Estimated by a model fitted to DFT

Compound & Case & Method & Remark & Result \\
\hline
baddeleyite-type HfO2 & Se at an O site paired with a Si_Hf substitution & estimated HSE06 & shallow levels aren't counted & transition level above valence band (0/-2) 5.18 eV \\
4H-SiC & O on the Si sublattice immediately neighbouring Cl substituting for C & ML-predicted HSE06 & - & charge-conserving binding energy for Cl_C(+3) + O_Si(0) → Cl_C–O_Si(+3) 2.7 eV \\